Surrogate-model predictions

1. SrAg5(0001)/Ti3InN(100): surrogate r²SCAN+rVV10 work of separation 1.98 J/m²